{"compound": "SrWO4(001)/cubic C(100)", "method": "ML-r2SCAN+rVV10 with HSE06 band edges", "valence band step from C to SrWO4 [eV]": -3.29}
{"compound": "Sb2Se3(100)/Cu3TaSe4(100)", "method": "ML-r2SCAN+rVV10 with HSE06 band edges", "valence band step from Cu3TaSe4 to Sb2Se3 [eV]": -0.33}
{"compound": "tetragonal BaTiO3(100)/TaON(11-1)", "method": "ML-r2SCAN+rVV10 with HSE06 band edges", "valence band step from TaON to BaTiO3 [eV]": -0.71}
{"compound": "BaO(100)/Sb2Se3(100), lattice match 2", "method": "ML-r2SCAN+rVV10 with HSE06 band edges", "valence band step from Sb2Se3 to BaO [eV]": 0.40}
{"compound": "F-43m InAs(110) on R-3m Bi2Te2Se(0001)", "method": "ML-r2SCAN+rVV10 with HSE06 band edges", "valence band step from Bi2Te2Se to InAs [eV]": 0.45}
{"compound": "P42/mnm MgH2(100) on Fd-3m MgAl2O4(100)", "method": "ML-r2SCAN+rVV10 with HSE06 band edges", "valence band step from MgAl2O4 to MgH2 [eV]": 1.49}
{"compound": "ZnTe(100)/BaSnO3(100)", "method": "ML-r2SCAN+rVV10 with HSE06 band edges", "valence band step from BaSnO3 to ZnTe [eV]": 2.28}
{"compound": "SrTe(100)/InS(010)", "method": "ML-r2SCAN+rVV10 with HSE06 band edges", "valence band step from InS to SrTe [eV]": 0.56}
{"compound": "I4mm BaSrTi2O6(100) [perovskite (110)] on Pm-3m KMgH3(110)", "method": "ML-r2SCAN+rVV10 with HSE06 band edges", "valence band step from KMgH3 to BaSrTi2O6 [eV]": -1.06}
{"compound": "MgRh2O4(111)/PbTe(100)", "method": "ML-r2SCAN+rVV10 with HSE06 band edges", "valence band step from PbTe to MgRh2O4 [eV]": -1.15}
{"compound": "Na2HgO2(001)/Cu3NbS4(100)", "method": "ML-r2SCAN+rVV10 with HSE06 band edges", "valence band step from Cu3NbS4 to Na2HgO2 [eV]": 0.11}
{"compound": "MgI2(0001)/Na2O(111), lattice match 3", "method": "ML-r2SCAN+rVV10 with HSE06 band edges", "valence band step from Na2O to MgI2 [eV]": -2.70}